Surrogate-model predictions

Compound, Space group, Case, Method, Association energy for Zr_O(+2) + Li_i(+1) → Zr_O–Li_i(+3) [eV]
monoclinic ZrO2, P21/c, Zr at a site normally held by O adjacent to one Li atom in an interstitial position, ML-estimated HSE06, 0.08